Estimates from a network trained on simulations for materials that may not exist (not first-principles results)

With ML-r2SCAN+rVV10, we obtain for Na3Ta3In2Sb5 (space group P4/nmm, tetragonal) a shear modulus of 20.5 GPa.

Calculations on BaIrGa (space group P4/nmm, tetragonal) with ML-r2SCAN+rVV10 yield a shear modulus of 21.1 GPa.

Calculations on Ca2BiF (space group P4/nmm, tetragonal) with ML-r2SCAN meta-GGA yield a shear modulus of 26.5 GPa.

Calculations on Y6Ir3Te2 (space group R-3m, rhombohedral) with ML-r2SCAN meta-GGA yield a shear modulus of 32.3 GPa.

Calculations on Mn4P2O11 (space group R-3c, rhombohedral) with ML-r2SCAN meta-GGA yield a shear modulus of 60 GPa.

With ML-r2SCAN+U, we obtain for NaTiCrO4 (space group P4122) a shear modulus of 60 GPa.

Calculations on Sc5C4I (space group I4/m, tetragonal) with ML-r2SCAN meta-GGA yield a shear modulus of 73 GPa.

Calculations on Sc2NaTi (space group P4/mmm, tetragonal) with ML-r2SCAN meta-GGA yield a shear modulus of 21.2 GPa.

Calculations on La7Ta3Te4O30 (space group P-1) with ML-r2SCAN+rVV10 yield a shear modulus of 56 GPa.

Calculations on Li2InTi(PO4)3 (space group P-1, triclinic) with ML-r2SCAN meta-GGA yield a shear modulus of 47.7 GPa.

Calculations on K3VS4 (space group I-43m, cubic) with ML-r2SCAN meta-GGA yield a shear modulus of 9.1 GPa.

Calculations on Pr17Dy6SbO36 (space group P1) with ML-r2SCAN meta-GGA yield a shear modulus of 46.2 GPa.